Surrogate-model predictions

At the surrogate hybrid DFT (HSE06) level, the complex formed by titanium on the gallium site and antimony on the gallium site in β-Ga$_2$O$_3$ in C2/m shows a binding energy (positive if they attract) (Sb_Ga(0) + Ti_Ga(+1) → Sb_Ga–Ti_Ga(+1)) of 0.15 eV.
At the ML-estimated hybrid DFT (HSE06) level, the complex formed by a substitutional magnesium impurity and a substitutional bismuth impurity in C in Fd$\bar{3}$m shows a binding energy (positive if they attract) (Fermi level at mid-gap) of 4.99 eV.
According to ML-predicted hybrid DFT (HSE06), the complex formed by lithium on the silicon site and calcium on the silicon site in α-quartz SiO$_2$ in P3$_2$21 (remark: shallow levels aren't counted) has a transition level above valence band (+1/0) of 1.61 eV.
According to ML-DFT (r2SCAN), interstitial tungsten (W$_{\mathrm{i}}$) diffusion in orthorhombic YF$_3$ (q=+6) has a migration barrier of 2.65 eV.
At the ML-predicted DFT (r2SCAN) level, Pt migration by the interstitial mechanism in LiTaO3 in R3c (rhombohedral, charge +2) shows a migration barrier of 1.95 eV.
According to ML-hybrid DFT (HSE06), the complex formed by vanadium on the silicon site and bismuth on the silicon site in 4H-SiC in P6$_3$mc (remark: shallow levels aren't counted) has a transition level above valence band (0/-2) of 2.76 eV.
At the ML-predicted DFT (r2SCAN) level, silicon-vacancy-assisted migration of silicon-site zirconium in diamond-cubic Si (q=0) shows a migration barrier of 2.28 eV.
At the surrogate DFT (r2SCAN) level, magnesium-vacancy-assisted migration of magnesium-site titanium in rock-salt MgO (q=-1) shows a migration barrier of 2.76 eV.
At the estimated hybrid DFT (HSE06) level, the complex formed by magnesium on the germanium site and fluorine on the oxygen site in hexagonal GeO$_2$ shows a binding energy (positive if they attract) (Fermi level at the host's own trapped hole's level) of 0.45 eV.
At the surrogate hybrid DFT (HSE06) level, the complex formed by a beryllium interstitial and lanthanum on the molybdenum site in 2H-MoS$_2$ in P6$_3$/mmc (remark: shallow levels aren't counted) shows a transition level above valence band (+1/0) of 1.44 eV.
At the ML-hybrid DFT (HSE06) level, the complex formed by a nickel interstitial and a nitrogen interstitial in zinc-blende AlAs in F$\bar{4}$3m (remark: shallow levels aren't counted) shows a transition level above valence band (+1/0) of 0.82 eV.
According to ML-estimated hybrid DFT (HSE06), the complex formed by phosphorus on the titanium site and calcium on the titanium site in tetragonal SrTiO$_3$ has a binding energy (positive if they attract) (Fermi level at the conduction band's bottom) of 0.05 eV.
At the ML-estimated hybrid DFT (HSE06) level, the complex formed by a copper interstitial and manganese on the aluminum site in corundum (Al$_2$O$_3$) (remark: shallow levels aren't counted) shows a transition level above valence band (-2/-3) of 8.09 eV.
According to ML-predicted hybrid DFT (HSE06), F migration by the interstitial mechanism in GaSb in F-43m (zinc-blende, charge +1) has a migration barrier of 1.33 eV.
According to ML-predicted hybrid DFT (HSE06), Y on B's site next to interstitial Fe in BN in F-43m has a binding energy (positive if they attract) (Y_B(0) + Fe_i(-1) → Y_B–Fe_i(-1)) of 1.12 eV.
At the surrogate hybrid DFT (HSE06) level, the complex formed by rhenium on the zirconium site and phosphorus on the oxygen site in baddeleyite (ZrO$_2$) (remark: shallow levels aren't counted) shows a transition level above valence band (+1/0) of 3.14 eV.